Estimated by a model fitted to DFT

estimated r2SCAN+rVV10 run on R-3m Ca2PI(0001) on R-3c Ga2O3(0001) finished: W_sep = 0.2 J/m^2